Approximate values from a learned model (not simulated directly)

Calculations on orthorhombic Ag3PtZn4 (#51) with ML-r2SCAN meta-GGA yield a width of the hyperbolic frequency range of 0.000 eV.
Calculations on orthorhombic BiCa3LaNiSn (#63) with ML-r2SCAN meta-GGA yield a width of the hyperbolic frequency range of 0.001 eV.
With ML-r2SCAN meta-GGA, we obtain for KTcAs (P4/nmm) a width of the hyperbolic frequency range of 0.134 eV.
With ML-r2SCAN meta-GGA, we obtain for orthorhombic B2FeOs3 (#42) a width of the hyperbolic frequency range of 0.000 eV.
Calculations on rhombohedral Ce3Co11Si4 (#166) with ML-r2SCAN meta-GGA yield a width of the hyperbolic frequency range of 0.000 eV.
With ML-r2SCAN meta-GGA, we obtain for orthorhombic Nb2Zn3Zr3 (#63) a width of the hyperbolic frequency range of 0.000 eV.
Calculations on tetragonal GaPt6Y (#123) with ML-r2SCAN meta-GGA yield a width of the hyperbolic frequency range of 0.000 eV.
With ML-r2SCAN meta-GGA, we obtain for orthorhombic Ga2Si3Ti3 (#63) a width of the hyperbolic frequency range of 0.000 eV.
Calculations on triclinic HfNb3Ru4 (#2) with ML-r2SCAN meta-GGA yield a width of the hyperbolic frequency range of 0.000 eV.
Calculations on BaMg2AuNi (I4mm) with ML-r2SCAN meta-GGA yield a width of the hyperbolic frequency range of 0.000 eV.
Calculations on tetragonal BiIrZn (#139) with ML-r2SCAN meta-GGA yield a width of the hyperbolic frequency range of 0.000 eV.
With ML-r2SCAN meta-GGA, we obtain for tetragonal AsBaGaMg2 (#107) a width of the hyperbolic frequency range of 0.000 eV.
Calculations on trigonal As2SnTi4Zn (#159) with ML-r2SCAN meta-GGA yield a width of the hyperbolic frequency range of 0.000 eV.
With ML-r2SCAN meta-GGA, we obtain for monoclinic C2Hf3Zr (#12) a width of the hyperbolic frequency range of 0.000 eV.
Calculations on monoclinic CuLa3Si3Sn2 (#11) with ML-r2SCAN meta-GGA yield a width of the hyperbolic frequency range of 0.000 eV.
Calculations on orthorhombic Al3Ti3V2Zn2 (#22) with ML-r2SCAN meta-GGA yield a width of the hyperbolic frequency range of 0.000 eV.
With ML-r2SCAN meta-GGA, we obtain for orthorhombic CoLaSb4 (#63) a width of the hyperbolic frequency range of 0.000 eV.
Calculations on Hf2TiNi3 (P-3m1) with ML-r2SCAN meta-GGA yield a width of the hyperbolic frequency range of 0.000 eV.
Calculations on La3ScAl2Ga6Si4 (P21/m) with ML-r2SCAN meta-GGA yield a width of the hyperbolic frequency range of 0.000 eV.
Calculations on Cr4Mo3Ir (Pmmm) with ML-r2SCAN meta-GGA yield a width of the hyperbolic frequency range of 0.000 eV.
Calculations on orthorhombic Ca2Ge3Tc (#69) with ML-r2SCAN meta-GGA yield a width of the hyperbolic frequency range of 0.000 eV.
Calculations on tetragonal Ag3AlMg4Sr2 (#123) with ML-r2SCAN meta-GGA yield a width of the hyperbolic frequency range of 0.000 eV.
Calculations on trigonal Cr3GaSe6 (#156) with ML-r2SCAN+rVV10 yield a width of the hyperbolic frequency range of 0.000 eV.
Calculations on rhombohedral Ag6Ca2Si3 (#167) with ML-r2SCAN meta-GGA yield a width of the hyperbolic frequency range of 0.000 eV.